Machine-learning estimates for known or invented materials (not simulated directly)

According to ML-HSE06 with spin–orbit coupling, the interface of In<sub>0.625</sub>Ga<sub>0.375</sub>As<sub>0.6875</sub>P<sub>0.3125</sub> with Ga<sub>0.5</sub>Al<sub>0.5</sub>As, coherently strained to (001)-oriented InP (remark: this method failed a lab check) has a valence band offset of the first layer with respect to the second layer of 0.0 eV. At the ML-HSE06 with spin–orbit coupling level, the interface of In<sub>0.1875</sub>Al<sub>0.125</sub>Ga<sub>0.6875</sub>As<sub>0.125</sub>P<sub>0.875</sub> with Al<sub>0.5</sub>In<sub>0.5</sub>P, coherently strained to (110)-oriented In<sub>0.625</sub>Ga<sub>0.375</sub>P (remark: this method failed a lab check) shows a valence band offset of the first layer with respect to the second layer of 0.4 eV. At the ML-HSE06 with spin–orbit coupling level, the interface of ZnTe with In<sub>0.25</sub>Ga<sub>0.75</sub>As<sub>0.0625</sub>Sb<sub>0.9375</sub>, coherently strained to (001)-oriented InAs (remark: this method failed a lab check) shows a valence band offset of the first layer with respect to the second layer of -0.8 eV. According to ML-HSE06 with spin–orbit coupling, the interface of Zn<sub>0.625</sub>Cd<sub>0.375</sub>Se<sub>0.4375</sub>Te<sub>0.5625</sub> with ZnTe, coherently strained to (110)-oriented GaSb (remark: this method failed a lab check) has a valence band offset of the first layer with respect to the second layer of -0.3 eV. According to ML-HSE06 with spin–orbit coupling, the interface of GaP<sub>0.25</sub>As<sub>0.75</sub> with Al<sub>0.625</sub>Ga<sub>0.375</sub>As<sub>0.625</sub>Sb<sub>0.375</sub>, coherently strained to (001)-oriented In<sub>0.125</sub>Ga<sub>0.875</sub>As (remark: this method failed a lab check) has a valence band offset of the first layer with respect to the second layer of -0.2 eV. According to ML-HSE06 with spin–orbit coupling, the interface of Ga<sub>0.4375</sub>In<sub>0.5625</sub>P with In<sub>0.5625</sub>Al<sub>0.4375</sub>As<sub>0.4375</sub>Sb<sub>0.5625</sub>, coherently strained to (001)-oriented InAs (remark: this method failed a lab check) has a valence band offset of the first layer with respect to the second layer of -0.3 eV. According to ML-HSE06 with spin–orbit coupling, the interface of In<sub>0.5625</sub>Al<sub>0.3125</sub>Ga<sub>0.125</sub>P with GaP, coherently strained to (001)-oriented GaAs (remark: this method failed a lab check) has a valence band offset of the first layer with respect to the second layer of -0.3 eV. According to ML-HSE06 with spin–orbit coupling, Al0.5625Ga0.4375As0.0625Sb0.9375/Cd0.375Mg0.625S0.875Se0.125 on GaSb(001) (remark: this method failed a lab check) has a valence band offset of the first layer with respect to the second layer of 2.0 eV.